Calculated results with some random noise added

When the B(Si)–N(O) complex in alpha-quartz SiO₂ [P3₂21] is calculated with approximate HSE06 hybrid DFT (remark: B_Si–N_O(+2) has rearranged away from the named sites; the host may rearrange around B_Si–N_O(+2)), the complex binding energy (B(Si)• + N(O)• -> (B(Si)-N(O))••, positive means attraction) is 3.15 eV.

We ran approximate HSE06 hybrid DFT on the Li(Be)–Hᵢ complex in wurtzite BeO and found that its complex binding energy (Li(Be)× + Hᵢ• -> (Li(Be)-Hᵢ)•, positive means attraction) is 0.41 eV.

We ran approximate HSE06 hybrid DFT on the C(Si)–Cuᵢ complex in diamond cubic Si (remark: C_Si–Cu_i(0) is lower with its parts further apart) and found that its complex binding energy (neutral pair from neutral constituents, positive means attraction) is 0.55 eV.

We ran approximate HSE06 hybrid DFT on Ga on In's site next to a vacancy of In in bixbyite In2O3 [Ia-3] and found that its complex binding energy (neutral pair from neutral constituents, positive means attraction) is -0.08 eV.

When the Ca(Y)–Si(Y) complex in bixbyite Y₂O₃ is calculated with approximate HSE06 hybrid DFT, the complex binding energy (Ca(Y)′ + Si(Y)•• -> (Ca(Y)-Si(Y))•, positive means attraction) is 0.94 eV.

We ran approximate HSE06 hybrid DFT on S on C's site next to interstitial N in 4H-SiC [P63mc] (remark: N_i can rearrange into a lower defect) and found that its complex binding energy (neutral pair from neutral constituents, positive means attraction) is 1.47 eV.

When the As(Ge)–As(Ge) complex in rutile GeO₂ [P4₂/mnm] is calculated with approximate HSE06 hybrid DFT, the complex binding energy (Fermi energy at mid-gap, positive means attraction) is -0.55 eV.

We ran approximate HSE06 hybrid DFT on the F(O)–V(O) complex in tetragonal SnO and found that its complex binding energy (neutral pair from neutral constituents, positive means attraction) is 0.58 eV.

When the As(B)–Hᵢ complex in c-BAs is calculated with approximate HSE06 hybrid DFT, the complex binding energy (As(B)• + Hᵢ× -> (As(B)-Hᵢ)•, positive means attraction) is 1.85 eV.

We ran approximate HSE06 hybrid DFT on the Zn(Ga)–Gaᵢ complex in β-Ga₂O₃ [C2/m] and found that its complex binding energy (Zn(Ga)′ + Gaᵢ••• -> (Zn(Ga)-Gaᵢ)••, positive means attraction) is 2.83 eV.

When the Ca(Al)–Zn(Al) complex in wurtzite AlN [P6₃mc] is calculated with approximate HSE06 hybrid DFT, the complex binding energy (Ca(Al)• + Zn(Al)× -> (Ca(Al)-Zn(Al))•, positive means attraction) is 0.2 eV.

We ran approximate HSE06 hybrid DFT on N on O's site next to interstitial Li in monoclinic HfO2 [P21/c] (remark: N_O–Li_i(+6) may not be converged; N_O(+5) may not be converged) and found that its complex binding energy (N(O)••••• + Liᵢ• -> (N(O)-Liᵢ)••••••, positive means attraction) is 0.09 eV.

When the C(N)–Ge(Ga) complex in alpha-GaN is calculated with approximate HSE06 hybrid DFT, the complex binding energy (neutral pair from neutral constituents, positive means attraction) is 2.76 eV.

We ran approximate HSE06 hybrid DFT on Si on Ga's site next to Sn on Ga's site in zinc-blende GaAs [F-43m] and found that its complex binding energy (neutral pair from neutral constituents, positive means attraction) is -0.1 eV.

We ran approximate HSE06 hybrid DFT on the Al(Ti)–Nb(Ti) complex in rutile TiO₂ [P4₂/mnm] (remark: sensitive to the host's soft mode) and found that its complex binding energy (Al(Ti)• + Nb(Ti)• -> (Al(Ti)-Nb(Ti))••, positive means attraction) is -0.01 eV.

When the C(S)–Nb(Mo) complex in molybdenite (MoS₂) [P6₃/mmc] is calculated with approximate HSE06 hybrid DFT, the complex binding energy (C(S)× + Nb(Mo)′ -> (C(S)-Nb(Mo))′, positive means attraction) is -0.25 eV.